# Output of a DFT surrogate for materials that may not exist

Crystal & Space group & Theory & ε(0) \\
\hline
monoclinic Nb₈Lu₁₆Li₆O₄₇ & P2₁/c & ML-r²SCAN+U and HSE06 & 21.3 \\
trigonal ordered Cd₀.₅Zn₀.₅O & P3m1 & ML-r²SCAN and HSE06 & 10.3 \\
orthorhombic Ag₂Cu₄Hf₃Te₉ & Ccce & ML-r²SCAN & 14.6 \\
tetragonal MnY₃RbIO₁₀ & P4₁ & ML-r²SCANh & 13.8 \\
monoclinic AlSbTe & C2/c & ML-r²SCAN and r²SCAN+rVV10 & 10.5 \\
K5ReO6 & C2/m & ML-r²SCAN & 13.0 \\
Na4AlSe3 & C2/m & ML-r²SCAN and r²SCAN+rVV10 & 9.8 \\
cubic Co₄VB₂O₁₀ & Pa3̄ & ML-r²SCAN+U and PBEsol+U & 13.4 \\
tetragonal ordered Hg₀.₂₅Cd₀.₅Zn₀.₂₅Se & I4̄ & ML-r²SCAN and r²SCAN+rVV10 & 12.6 \\
SrZr2O5 & Cmmm & ML-r²SCANh & 33.8 \\
trigonal V₅Rb₃O₁₄ & P31m & ML-r²SCANh & 15.3 \\
Li6CeY3Se8S & P-1 & ML-r²SCAN+rVV10 & 15.3 \\
Al3SbTe3 & R3m & ML-r²SCAN and r²SCAN+rVV10 & 10.6 \\
triclinic Mo₁₂Na₂O₂₅ & P1 & ML-HSE06 & 17.1 \\
tetragonal Sc₁₄Fr₆SeO₂₃ & I4/mmm & ML-r²SCAN & 17.9 \\
orthorhombic BiMg₂S₆P & Pnma & ML-r²SCAN & 12.9 \\
Co2Pt3O8 & C2/m & ML-r²SCAN+U and HSE06 & 9.5 \\
monoclinic SrRa₂TeO₆ & Pm & ML-r²SCAN & 16.4 \\
orthorhombic Y₁₁As₃O₂₄ & Pca2₁ & ML-r²SCAN & 15.2 \\
GaTiMoO6 & P42nm & ML-r²SCAN+U and HSE06 & 67 \\
triclinic CoZnLa₂O₆ & P1 & ML-r²SCAN and HSE06 & 26.0 \\
RbTh2(PO4)3 & C2/c & ML-r²SCAN & 12.0 \\
tetragonal YBaSi₄N₇ & I4₁cd & ML-r²SCANh & 13.2 \\
KRb3SbBrF12 & R3 & ML-r²SCAN & 5.80 \\
NiTi4(SbO4)6 & R-3 & ML-r²SCAN+U and HSE06 & 21.0 \\
CsGeBO3 & P63 & ML-HSE06 & 6.06 \\
orthorhombic SnZnAsP & I2₁2₁2₁ & ML-HSEsol & 13.0 \\
triclinic C₂₀H₁₃ClO₃ & P1̄ & ML-r²SCAN and r²SCAN+rVV10 & 4.03 \\
rhombohedral MnBi₆O₁₀ & R3̄m & ML-r²SCAN+rVV10 and PBEsol+U & 43.6 \\
orthorhombic Y₂Te₂S & Pbcn & ML-r²SCAN & 18.5 \\
AuAlWO6 & Pmma & ML-r²SCANh & 13.3 \\
hexagonal Cu₃RbO₂ & P622 & ML-r²SCAN & 7.1 \\